Estimates, from a fitted model

For each compound: ML-estimated band gap [eV]; ML-estimated enthalpy of formation [eV/atom]; ML-estimated high-frequency relative permittivity
copper tin bismuth selenide (Cu0.42Sn0.2Bi1.8Se3) | 0.59 -0.34 16.1
CaClF0.5I0.5 | 6.26 -2.88 3.14
IC3 (I4_1/a, no. 88) | 2.59 0.45 4.09
Ca0.8Sr0.2NbNSe2 | 1.26 -1.37 8.7
KTa2GeS7 | 1.86 -0.99 6.4
H6Nb2SO | 2.52 -0.59 6.3
MoS0.26Se1.74 | 1.59 -0.80 13.4
Cu1.92O0.9N0.1656Cl0.0144 | 2.38 -0.43 6.3
BaCu2Ge0.4Sn0.6Se4 | 1.61 -0.84 7.3
CsTaSe2O7 | 4.50 -1.84 3.50
HoMoO4Cl | 3.28 -2.67 3.64
ZnAsS3 | 2.44 -0.43 6.7
Yb2S3O12 | 3.92 -2.30 2.58
Ba3Si0.45Bi2.55Se8 | 0.97 -1.20 10.2
Cs2CdBr2Cl2 (Cmce, no. 64) | 4.37 -1.85 2.91
SiS0.06O1.94 | 7.91 -3.09 2.32
lithium zinc selenide (Li2ZnSe2) | 3.12 -1.21 5.1
barium aluminum sulfide (BaAl2S4) | 5.01 -1.81 4.20
lead sulfide (PbS3) | 1.58 -0.32 9.1
cadmium calcium oxide (Cd0.06Ca0.94O) | 6.19 -3.17 3.49
cadmium arsenide (CdAs4) | 0.71 -0.04 14.7
Co3V2(SO4)4 | 2.66 -1.67 3.26
SbAs2O4 | 3.60 -1.38 4.12
ordered La2Se2.8S0.2 | 2.03 -2.29 7.7
ruthenium rhodium telluride (Ru0.7Rh0.3Te2) | 0.21 -0.41 18.2
Sr3In1.92Y0.08Si3O12 (Ia-3d, no. 230) | 5.01 -3.05 3.14
niobium zinc selenide (Nb7Zn3Se19) | 0.56 -0.86 12.5
MoTeSe4 | 0.97 -0.29 11.2
Rh4S3O4 | 1.04 -0.81 12.5
barium lithium vanadium oxide (BaLiV2O7) | 2.90 -2.68 3.59
GaSb0.7As0.3 | 0.68 -0.27 13.6
B0.98Fe0.99Al0.01O3 | 2.55 -2.19 4.55